Estimates, from a fitted model

Columns: ML-estimated bulk modulus K [GPa]; ML-estimated Debye temperature [K]
Ta2Ge4S13 | 22.1 226
La0.5Ce0.5In3 | 62 196
Cd0.98Fe0.02Al2S4 | 47.3 312
Yb2SrAl2O7 | 171 540
Sn0.2Ge0.8Se | 34.9 207
NbNiMo | 237 395
CsV2KO3.96Ag0.04F4 | 29.8 252
Pr0.2Nd1.8Pt2O7 (Fd-3m, #227) | 196 404
WSn | 153 302
Cs0.83Fe1.72S0.12Se1.88 | 22.3 169
Zr9Nb5Mo3H18Rh3 | 150 397
CeMn13 | 113 389
YB12Ru4 | 246 697
R-3 CaCo(CO3)2 | 101 534
PdP | 136 295
Na15FeP10Sn3 | 30.5 278
LaSiO3 | 123 444
BaDy2Mn2Sb4 | 46.2 206
LaNi3.99Fe1.01 | 126 319
Ni5AsP | 184 371
YTiNbS | 113 323
SmGe2Pd2 | 116 280
InH2 | 15.8 203
NbTe12 | 24.9 151